Estimated by a model fitted to DFT

Im-3m Li(110) on P4/mmm CoPt(100) by estimated r2SCAN+rVV10 → work of separation 3.65 J/m²
Cmc2₁ MoP₂(010)/C2/c LuNbO₄(010) interface by estimated r2SCAN+rVV10 (remark: this method failed a lab check: work of separation) → work of separation 0.31 J/m²
Fm3̄m ErSb(100)/Pm3̄m VRh₃(100) interface by estimated r2SCAN+rVV10 → work of separation 2.98 J/m²
Fddd TiSi₂(111)/Im3̄m Ta(100) interface by estimated r2SCAN+rVV10 → work of separation 4.29 J/m²
Pm3̄m LaPd₃(111)/P6₃/mmc Ta₂GaC(0001) interface by estimated r2SCAN+rVV10 → work of separation 3.91 J/m²
P2₁/c Ba₃P₁₄(010)/Pnma SrY₂O₄(001) interface by estimated r2SCAN+rVV10 → work of separation 0.93 J/m²
Pm3̄n Nb₃Au(110)/Fm3̄m CoSi₂(110) interface by estimated r2SCAN+rVV10 → work of separation 4.15 J/m²
P4̄m2 CdZnTe₂(112) [zincblende (110)]/Im3̄ CoSb₃(110) interface by estimated r2SCAN+rVV10 → work of separation 0.83 J/m²
P6/mmm TiB2(0001) on Im-3m Na(100) by estimated r2SCAN+rVV10 → work of separation 1.79 J/m²
I4₁/amd Sn(110)/I4/mmm Ba₂ZnN₂(101) interface by estimated r2SCAN+rVV10 (remark: this method failed a lab check: work of separation) → work of separation 0.62 J/m²
R3̄m RbLuS₂(101̄1)/F4̄3m YPtSb(110) interface by estimated r2SCAN+rVV10 → work of separation 0.69 J/m²
I4/mmm Ba₂ZnN₂(110)/I4̄2d CdSiAs₂(101) interface by estimated r2SCAN+rVV10 → work of separation 0.73 J/m²